Pt(001) on a NbC(001) substrate was studied in ML-r2SCAN+rVV10 (remark: this method failed a lab check), where its work of interfacial separation per unit area equals 3.49 J m-2.
In vacancy hopping in InP (indium(III) phosphide) in F-43m (ion charge: 3, path: the easiest) was studied in ML-r2SCAN on a learned potential's paths, where its activation energy for migration equals 1.61 eV.
Within ML-hybrid DFT (HSE06), Ba8C3Ta4O24 in P-3m1 is found to have an estimated band gap of 4.78 eV.
Within ML-r2SCAN+rVV10, P63/mcm Hf5Ge3(10-10) on C2/m Al2O3(100) (remark: this method failed a lab check) is found to have an interface separation energy of 1.24 J m-2.
Pu3AlGa3SnRh4 in Amm2 was studied in ML-DFT (r2SCAN), where its compression modulus equals 114 GPa.
LaY2Sc2Ga3O12 in Fmmm was studied in ML-r2SCANh, where its E_f equals -3.22 eV/atom.
cadmium chromium hafnium oxide (CdCr2HfO6) in R3 was studied in ML-hybrid DFT (HSE06), where its estimated band gap equals 4.24 eV.
Ge_i in CuGaGeS4 in I-4 (in the growth limit that most favours this defect) was studied in ML-r2SCAN with HSE06 band edges (remark: further charges may be stable), where its formation energy with the Fermi level at midgap equals 2.94 eV.
calcium mercury zinc oxide (CaHgZn2O4) in I-42m was studied in ML-DFT (r2SCAN), where its E_f equals -1.63 eV/atom.
NpTi2Cr3Ga2O12 in C2/c was studied in ML-r2SCAN+U and HSE06, where its εs equals 17.5.
Within ML-r2SCAN+rVV10, amorphous zinc tin tungsten oxide (Zn0.59Sn0.27W0.14O1.55) (remark: a learned potential made the glass) is found to have a formation energy of -1.78 eV/atom.
Within ML-r2SCAN+rVV10 with HSE06 band edges, Pmn21 Ag3PSe4(110) contacted by I4/mcm TiSb2(101) (remark: this method failed a lab check) is found to have an n-type barrier height of 0.61 eV.